According to ML-r2SCAN+rVV10 shifted to the HSE06 gap, LaHXeBrF4 (P3m1) has an efficiency of an ideal solar cell 0.5 μm thick by direct absorption of 0 %.